Estimates, from a fitted model

# ML-estimated Debye temperature [kelvins]; ML-estimated linear thermal expansion coefficient [10⁻⁶/K]; ML-estimated enthalpy of formation [eV per atom]; ML-estimated volume per atom [Å³]; ML-estimated melting temperature T_m [K]
Co6MgHf6 = 297 8.9 -0.40 16.02 1655
Mn2.15RbEu4B2 = 171 20.5 -0.22 29.0 1105
Ru4HfSb12 = 271 10.4 -0.29 22.7 1384
BaI3 = 126 32.6 -1.7 42.0 877
Li0.75Na0.25Br = 242 47.1 -1.8 22.6 807
CaAg0.02Cu1.84P2 = 347 15.8 -0.67 16.01 1393
Nb0.8Co0.4Ni0.6Sb = 310 10.3 -0.37 17.72 1461
TiRuFeGe = 509 8.8 -0.57 13.05 1862
Mg2Al [Fm-3m] = 396 22.8 -0.05 20.7 856
Yb0.08Lu0.92Pt2Sn = 227 11.2 -1.0 19.11 1989
AuBi = 123 16.1 -0.04 24.4 692
NdHSeO5 = 354 14.2 -2.0 12.60 1074
CuFe2Se4 = 234 14.9 -0.37 18.63 1017
Pt3Re2Ga3 = 266 9.8 -0.37 15.01 1569
CuIr2Te3.71S0.29 = 161 10.2 -0.28 22.7 1242
Sr0.38Ca0.62PPd3 = 229 14.5 -0.9 17.07 1440
Cd2Cu2La = 194 16.6 -0.22 20.9 991
Gd2S2Al = 282 12.8 -1.8 22.4 1837
Mn3SiSnTe6 = 161 13.1 -0.38 28.4 1015
monoclinic HGe2 [C2/m] = 266 15.9 0.09 18.87 588
Re2KBrN2Cl8 = 138 31.5 -0.75 26.5 478
CoNiN2 = 469 8.2 0.03 9.79 1334
orthorhombic AlRhSe2 [Ibam] = 243 11.4 -0.77 19.79 1378
ZrP1.7S0.3 = 475 9.8 -1.2 17.21 1776
Ho3Co2Te3 = 215 12.5 -1.0 23.9 1645
W2CoZr2 = 250 7.8 -0.20 17.50 1836
Ag3Lu2Ge5 = 275 14.8 -0.38 19.04 1188
Zr2.71Ni2Sn0.29 = 306 11.0 -0.53 17.45 1609
SmNaH4 = 377 23.5 -0.51 12.21 978
MnIn4Sm = 219 16.8 -0.34 22.9 1162
Cu0.98Rh0.02 = 345 16.3 0.00 11.84 1299
Re2H4O = 347 14.1 -0.32 8.33 868